# Properties predicted by machine learning for materials that may not exist (not first-principles results)

CdAs2O6 [P63/mcm], at 300 K by ML-r2SCAN meta-GGA -> isotopically pure lattice thermal conductivity 14.0 W/(m·K)
GaPPt5 [P4/mmm, tetragonal] by ML-r2SCAN meta-GGA -> ΔHf -0.52 eV/atom
K–CdSe(000-1) interface by ML-r2SCAN meta-GGA -> interfacial energy γ -2.06 J/m²
P63mc BeO(0001)A on Fm-3m KF(100) by ML-r2SCAN+rVV10 (remark: this method failed a lab check) -> work per unit area to separate the interface into two free surfaces 1.10 J/m²
Rb2LiTlBr6 [Fm-3m] by ML-r2SCAN+rVV10 -> conduction-band effective mass 0.31 m₀
melt-quenched amorphous Mg0.53Al0.37Si0.1Ox by ML-HSE06 hybrid DFT (remark: a learned potential made the glass) -> estimated electronic band gap taking tail states into account 4.81 eV
monolayer GaTe on In(101) by ML-r2SCAN+rVV10 with HSE06 band edges (remark: this method failed a lab check) -> Schottky barrier height for electrons 0.41 eV
F8Pb2Rb2Zn [Fm-3m, cubic], neutral vacancy on the Zn sublattice (VZn), Zn-rich regime by ML-r2SCAN meta-GGA -> ΔEf 6.74 eV